Machine-learning estimates, not calculations

According to surrogate r2SCAN+rVV10, P63/mcm Zr5Al3C(10-10) on I4/mmm TiAl3(001) has a W_sep of 3.37 J/m^2.
According to surrogate r2SCAN+rVV10, I41/amd YSi2(103) on Pm-3m MgAu(110) has a W_sep of 1.6 J/m^2.
According to surrogate r2SCAN+rVV10, a film of L12 ScRh₃ (100) on tetragonal Pd₄Se (100) has a W_sep of 4.12 J/m^2.
At the surrogate r2SCAN+rVV10 level, a film of monoclinic Y₂SiO₅ (10-1) on rhombohedral AgScO₂ (01-12) shows a W_sep of 1.14 J/m^2.
According to surrogate r2SCAN+rVV10, a film of rutile RuO₂ (100) on cubic Gd₂O₃ (110) (remark: this method failed a lab check: work of separation) has a W_sep of 2.08 J/m^2.
At the surrogate r2SCAN+rVV10 level, CuZn (110)/tungsten carbide-type MoC (10−11) (remark: this method has passed no lab check, and failed one on pairs that react) shows a W_sep of 2.88 J/m^2.
At the surrogate r2SCAN+rVV10 level, a film of cubic SrHg (110) on cubic PbTe (100) (remark: this method failed a lab check: work of separation) shows a W_sep of 0.99 J/m^2.
At the surrogate r2SCAN+rVV10 level, a film of antifluorite Rh₂P (110) on cubic ScPtSb (110) (remark: this method failed a lab check: work of separation) shows a W_sep of 2.47 J/m^2.
According to surrogate r2SCAN+rVV10, a film of orthorhombic Nb₃B₄ (101) on cubic NiAl (110) has a W_sep of 3.55 J/m^2.
According to surrogate r2SCAN+rVV10, a film of δ-NbN (100) on orthorhombic PtGe₂ (101) has a W_sep of 1.99 J/m^2.
According to surrogate r2SCAN+rVV10, P63/mcm Hf5Ge3(10-11) on F-43m GaAs(110) (remark: this method failed a lab check: work of separation) has a W_sep of 2.03 J/m^2.
According to surrogate r2SCAN+rVV10, a film of cubic ScPd₃ (111) on cubic LaB₆ (111) has a W_sep of 3.33 J/m^2.
According to surrogate r2SCAN+rVV10, I4/mcm Fe2B(211) on Pm-3m NiAl(110) has a W_sep of 3.63 J/m^2.
According to surrogate r2SCAN+rVV10, Pm-3m TmTl(100) on Fd-3m ZrMo2(100) has a W_sep of 3.53 J/m^2.
According to surrogate r2SCAN+rVV10, a film of CsCl-type NdCd (110) on C15 NdPt₂ (100) has a W_sep of 2.68 J/m^2.
According to surrogate r2SCAN+rVV10, a film of orthorhombic W₂C (010) on cubic Li₂Te (111) (remark: this method failed a lab check: work of separation) has a W_sep of 1.51 J/m^2.
According to surrogate r2SCAN+rVV10, a film of hexagonal MoN (11-20) on cubic SrPd₂ (111) has a W_sep of 2.54 J/m^2.
According to surrogate r2SCAN+rVV10, a film of tetragonal CoPt (100) on cubic NaF (100) (remark: this method failed a lab check: work of separation) has a W_sep of 0.58 J/m^2.
According to surrogate r2SCAN+rVV10, a film of hexagonal WC (10-10) on cubic CdS (111)B (remark: this method failed a lab check: work of separation) has a W_sep of 0.8 J/m^2.
At the surrogate r2SCAN+rVV10 level, R-3c Zr3O(10-11) on Pm-3m HfIr3(100) shows a W_sep of 5.56 J/m^2.
At the surrogate r2SCAN+rVV10 level, a film of tetragonal Cu₂ZnGeS₄ (110) on rhombohedral NaNO₃ (10-14) shows a W_sep of 0.19 J/m^2.
At the surrogate r2SCAN+rVV10 level, a film of hexagonal MgB₂ (10-11) on γ-AgI (111)A (remark: this method failed a lab check: work of separation) shows a W_sep of 0.8 J/m^2.
At the surrogate r2SCAN+rVV10 level, Sb(0001) on Ta3N5(110) (pseudobrookite structure) (remark: this method failed its lab check) shows a W_sep of 0.48 J/m^2.
At the surrogate r2SCAN+rVV10 level, a film of orthorhombic VB (010) on orthorhombic CoGe₂ (111) shows a W_sep of 3.61 J/m^2.
According to surrogate r2SCAN+rVV10, a film of triclinic Ca₂V₂O₇ (100) on cubic BaTe (100) has a W_sep of 0.99 J/m^2.
According to surrogate r2SCAN+rVV10, I4/mmm Gd2BiO2(001) on Pmc21 AlInN2(010) [wurtzite (10-10)] (remark: this method failed a lab check: work of separation) has a W_sep of 2.28 J/m^2.
At the surrogate r2SCAN+rVV10 level, a film of perovskite LaRhO₃ (100) on cubic La₂Hf₂O₇ (110) shows a W_sep of 1.42 J/m^2.
At the surrogate r2SCAN+rVV10 level, a film of TaN (10-11) (P-6m2) on fcc Ag (111) shows a W_sep of 2.94 J/m^2.
At the surrogate r2SCAN+rVV10 level, a film of cubic ScB₁₂ (100) on monoclinic CoGe (001) shows a W_sep of 3.96 J/m^2.
At the surrogate r2SCAN+rVV10 level, Fm-3m Ni(111) on P63/mmc NiSb(10-10) shows a W_sep of 2.35 J/m^2.
At the surrogate r2SCAN+rVV10 level, Tl (0001)/wolframite-type MgWO₄ (010) (remark: this method failed a lab check: a work of adhesion's change between two substrates) shows a W_sep of 0.42 J/m^2.
According to surrogate r2SCAN+rVV10, a film of hexagonal Cr₂AlC (0001) on rhombohedral ZnSnF₆ (01-12) (remark: this method failed a lab check: work of separation) has a W_sep of 1.02 J/m^2.